Rough figures, taken from calculations and perturbed at random

{"compound": "3C-silicon carbide", "space_group": "F-43m, no. 216", "system": "migration of the Pt interstitial, charge state 0", "method": "approximate r2SCAN", "migration barrier (in all three dimensions) [eV]": 1.91}
{"compound": "corundum alumina", "space_group": "R-3c, no. 167", "system": "migration of the In interstitial, charge state +1", "method": "approximate r2SCAN", "migration barrier (along [0 0 1]) [eV]": 1.66}